Output of a DFT surrogate for known or invented materials (not simulated directly)

Calculations on the (010) surface of Be2VN3 (C2/c) (from the bulk band edges) with ML-r2SCAN yield an ionization energy of 5.23 eV. Calculations on a (001) slab of SnZrO4 (I41/a) (from the bulk band edges) with ML-r2SCAN yield an ionization energy of 7.89 eV. Calculations on a (110) slab of GaDy3O6 (Cmc21) (from the bulk band edges) with ML-r2SCAN (remark: 4f levels left out) yield an ionization energy of 5.64 eV. Calculations on the (112) surface of Cu3Ta2O8 (P-1) (from the bulk band edges) with ML-r2SCAN yield an ionization energy of 6.65 eV. Calculations on the (01-13) surface of ZrW3O8 (P3m1) (from the bulk band edges) with ML-r2SCAN+U yield an ionization energy of 5.54 eV. Calculations on a (10-11) slab of SnH6S2Cl6 (P321) (from the bulk band edges) with ML-r2SCAN+rVV10 yield an ionization energy of 7.58 eV. Calculations on the (001) surface of SrMoO4 (P2/c) (from the bulk band edges) with ML-r2SCAN yield an ionization energy of 7.48 eV. Calculations on the (01-14) surface of TlGa(SO4)2 (P-3m1) (from the bulk band edges) with ML-HSE06 yield an ionization energy of 8.75 eV. Calculations on a (310) slab of Cd2ZnSeS2 (Cmc21) (from the bulk band edges) with ML-HSE06 yield an ionization energy of 6.57 eV. Calculations on a (10-11) slab of GdLi3As2 (P-3m1) (from the bulk band edges) with ML-HSE06 yield an ionization energy of 3.32 eV. With ML-HSE06, we obtain for the (01-12) surface of Sr2LaSbO6 (R-3) (from the bulk band edges) an ionization energy of 5.36 eV. Calculations on a (100) slab of AlGa2ScO6 (C2/c) (from the bulk band edges) with ML-r2SCAN yield an ionization energy of 7.93 eV.